Properties predicted by machine learning:

## NbSe4Tl (No. 2)
ML-r2SCAN results
remark: without LO-TO splitting
highest zone-center phonon: 307 cm-1

## In0.25Al0.75As/AlAs0.6875Sb0.3125 heterostructure, (001) orientation, at the in-plane lattice constant of In0.375Al0.625As
ML-HSE06 + SOC results
remark: this method failed a lab check
electron barrier from the first layer into the second: -0.04 eV